{"compound": "Ga2MnIr3Ge4", "space_group": "P21/c, No. 14", "method": "ML-r2SCAN", "E_f [eV/atom]": -0.33}
{"compound": "crystalline IrC on amorphous HfO2", "method": "ML-r2SCAN", "remark": "a learned potential made the glass", "W_sep (unrelaxed) [J m⁻²]": 1.90}
{"compound": "Zr6ReAu(312) surface", "space_group": "Pm-3, No. 200", "method": "ML-r2SCAN", "surface formation energy [J m⁻²]": 1.87}
{"compound": "melt-quenched amorphous Al0.54W0.2Hf0.19Y0.07O1.895", "method": "ML-r2SCAN+rVV10", "remark": "a learned potential made the glass", "elastic modulus [GPa]": 109}
{"compound": "Al0.5625Ga0.4375As/Zn0.25Mg0.75S on Si0.25Ge0.75(001)", "method": "ML-HSE06 + spin-orbit coupling", "remark": "this method failed a lab check", "barrier height for holes going from Al0.5625Ga0.4375As to Zn0.25Mg0.75S [eV]": 2.13}
{"compound": "crystalline palladium electrode on amorphous alumina", "method": "ML-r2SCAN", "remark": "a learned potential made the glass", "W_sep (unrelaxed) [J m⁻²]": 0.98}
{"compound": "YGa/InAlAs2(001)", "method": "ML-r2SCAN with HSE06 band edges", "remark": "this method failed a lab check", "Schottky barrier height for electrons [eV]": 0.24}
{"compound": "ordered NaGa0.5Al0.5S2", "space_group": "I-42m, No. 121", "system": "300 K", "method": "ML-r2SCAN", "lattice thermal conductivity κl in the absence of isotopic disorder [W/m-K]": 2.34}
{"compound": "a-B23Fe62Ti15", "method": "ML-r2SCAN", "remark": "a learned potential made the glass; the modulus is about 15% above a fully relaxed glass's", "elastic modulus [GPa]": 171}
{"compound": "AcNbON2", "space_group": "P4mm, No. 99", "method": "ML-r2SCAN+U and PBEsol+U", "static k value": 52.4}
{"compound": "palladium(100) contact to ML tin selenide", "method": "ML-r2SCAN+rVV10 with HSE06 band edges", "remark": "this method failed a lab check", "Schottky barrier height for electrons [eV]": 0.62}
{"compound": "In0.625Al0.375As0.75Sb0.25/In0.4375Al0.5Ga0.0625P interface, strained to AlSb (001)", "method": "ML-HSE06 + spin-orbit coupling", "remark": "this method failed a lab check", "barrier height for electrons going from In0.625Al0.375As0.75Sb0.25 to In0.4375Al0.5Ga0.0625P [eV]": 0.17}
{"compound": "Au(111) on Mg2SiO4(100) (olivine structure)", "method": "ML-r2SCAN+rVV10 with HSE06 band edges", "Schottky barrier height for electrons [eV]": 4.39}
{"compound": "Rb2AgSbS4", "space_group": "Pnn2", "system": "Ga on Sb's site", "method": "ML-r2SCAN+rVV10 with HSE06 band edges", "remark": "further charges may be stable", "(0/-) level relative to the valence band maximum [eV]": 0.82}
{"compound": "Cu2SiS3", "space_group": "Cmc21, No. 36", "method": "ML-r2SCAN", "electronic part of the relative permittivity at the r²SCAN level": 7.83}
{"compound": "RbCsKCuTe2", "space_group": "P3m1, No. 156", "method": "ML-HSE06+D3", "estimated E_gap [eV]": 1.98}
{"compound": "Ca3Rh4Si4", "space_group": "Immm, No. 71", "method": "ML-r2SCAN", "estimated E_gap [eV]": 0.00}
{"compound": "CaSi2B4N8", "space_group": "P-1, No. 2", "system": "neutral V_N defect, N-rich limit", "method": "ML-r2SCAN", "energy of formation [eV]": 4.61}
{"compound": "nickel(001) in contact with lead fluoride (110)", "method": "ML-r2SCAN+rVV10 with HSE06 band edges", "Schottky barrier height for electrons [eV]": 2.39}
{"compound": "La(SH)S", "space_group": "P21/m", "method": "ML-r2SCAN and r2SCAN+rVV10", "electronic dielectric constant": 4.95}
{"compound": "bilayer SbAsO3", "method": "ML-r2SCAN+rVV10", "remark": "this method failed a lab check", "interlayer separation energy [J m⁻²]": 0.358}
{"compound": "aluminum nitride", "space_group": "P63mc, No. 186", "system": "Tb_Al defect, defect formation energy minimized over growth conditions", "method": "ML-r2SCAN with HSE06 band edges", "remark": "further charges may be stable", "formation energy with the Fermi level at midgap [eV]": 2.11}
{"compound": "Zr5Ge3(10-11) surface", "space_group": "P63/mcm, No. 193", "method": "ML-LDA", "work function φ [eV]": 3.68}
{"compound": "CuGe2Sb2", "space_group": "P3, No. 143", "method": "ML-r2SCAN", "ρ(300 K) [μΩ·cm]": 38.8}
{"compound": "Y3TaO7", "space_group": "Cmcm, No. 63", "method": "ML-r2SCAN", "electron effective mass m* [m0]": 1.90}
{"compound": "SrCaNi2Pd9Rh", "space_group": "P3m1", "method": "ML-r2SCAN", "ωp [eV]": 3.21}
{"compound": "V(110) on Ga2O3(0001) (corundum structure)", "method": "ML-r2SCAN+rVV10 with HSE06 band edges", "Schottky barrier height for electrons [eV]": 0.53}
{"compound": "CdZnGe2N4", "space_group": "P21/c", "method": "ML-r2SCAN", "hole effective mass mp* [m0]": 1.69}
{"compound": "cubic silver chloride (100) with a rhombohedral sodium lutetium sulfide (10-14) overlayer", "method": "ML-r2SCAN+rVV10 with HSE06 band edges", "barrier height for holes going from NaLuS2 to AgCl [eV]": 0.26}
{"compound": "K3YCl6", "space_group": "P21/c, No. 14", "method": "ML-r2SCAN+rVV10", "hole effective mass mp* [m0]": 12.4}
{"compound": "Ti2Ni2AlBi", "space_group": "I-42d", "system": "Sn on Bi's site", "method": "ML-HSE06", "remark": "further charges may be stable", "(+/0) level relative to the valence band maximum [eV]": 0.08}
{"compound": "Cu(ClO4)2", "space_group": "R-3, No. 148", "system": "300 K", "method": "ML-r2SCAN+rVV10", "lattice thermal conductivity κl in the absence of isotopic disorder [W/m-K]": 1.63}